# A fitted model's guesses for possibly hypothetical materials

compound, symmetry, system, theory, result
Y2Ni2O5, C2/c, at 300 K, ML-r2SCAN+U, isotopically pure lattice thermal conductivity 5.1 W/m-K
Si₁₅C₁₁, "P2/m, no. 10", temperature: 300, ML-r2SCAN, "isotopically pure average lattice thermal conductivity at 300 K (r2SCAN, BTE) 103 W/m-K"
Y2O2S, P-3m1, temperature: 300, ML-r2SCAN+rVV10, "isotopically pure average lattice thermal conductivity at 300 K (r2SCAN, BTE) 18.2 W/m-K"
Ga2TeS4, I4/m, at 300 K, ML-r2SCAN+rVV10, isotopically pure lattice thermal conductivity 6.9 W/m-K
BeGe₂AsP, "P2₁, no. 4", -, ML-r2SCAN, "isotopically pure average lattice thermal conductivity at 300 K (r2SCAN, BTE) 37 W/m-K"
K₂AuCrO₄ (potassium gold chromium oxide), "P2₁/m, no. 11", T = 300 K, ML-r2SCAN, isotopically pure lattice thermal conductivity 3.9 W/m-K
strontium pyrotantalate, "Cmcm, no. 63", T = 300 K, ML-r2SCAN, isotopically pure lattice thermal conductivity 4.0 W/m-K
BiSn₃Nd₃HfO₁₄, "P3₁21, no. 152", temperature: 300, ML-r2SCAN, "isotopically pure average lattice thermal conductivity at 300 K (r2SCAN, BTE) 1.66 W/m-K"
CaHfS3, Pnma, -, ML-r2SCAN+rVV10, "isotopically pure average lattice thermal conductivity at 300 K (r2SCAN, BTE) 2.67 W/m-K"
CdVTiMg₂O₆, "P2₁/c, no. 14", T = 300 K, ML-r2SCAN+U, isotopically pure lattice thermal conductivity 6.4 W/m-K
Ga₄SrSb₂O₁₂, "I4/m, no. 87", T = 300 K, ML-r2SCAN, isotopically pure lattice thermal conductivity 3.9 W/m-K
HgCa₃Ba₃Ge₃S₁₃, "P-1, no. 2", T = 300 K, ML-r2SCAN+rVV10, isotopically pure lattice thermal conductivity 0.67 W/m-K
TcCoAs₂O₆, "C2/c, no. 15", T = 300 K, ML-r2SCAN+U, isotopically pure lattice thermal conductivity 4.7 W/m-K
Cs₂NaRhF₆ (cesium sodium rhodium fluoride), "Fm-3m, no. 225", T = 300 K, ML-r2SCAN, isotopically pure lattice thermal conductivity 1.93 W/m-K
Mg4BeAlCuTe7, I-4, at 300 K, ML-r2SCAN+rVV10, isotopically pure lattice thermal conductivity 7.2 W/m-K
LaBiO₄ (lanthanum bismuth oxide), "C2/c, no. 15", -, ML-r2SCAN, "isotopically pure average lattice thermal conductivity at 300 K (r2SCAN, BTE) 4.3 W/m-K"